# A fitted model's guesses for materials that may not exist (not simulated directly)

Task: estimate the ML-r2SCAN result for Bi2OSe2 [Cmc21] (remark: without LO-TO splitting).
Answer: highest-frequency Γ mode without LO–TO splitting 440 cm⁻¹

Task: estimate the ML-r²SCAN+rVV10 result for triclinic Rb3Ba3Sr3ScTiS11 [No. 2] (remark: without LO-TO splitting).
Answer: highest-frequency Γ mode without LO–TO splitting 350 cm⁻¹

Q: What does ML-r²SCAN+rVV10 give for rhombohedral CdInSbTe [No. 160] (remark: without LO-TO splitting)?
A: The highest-frequency Γ mode without LO–TO splitting is 178 cm⁻¹.

Q: What does ML-r2SCAN give for trigonal Ra3Co2H12 [No. 164] (remark: without LO-TO splitting)?
A: The highest-frequency Γ mode without LO–TO splitting is 1926 cm⁻¹.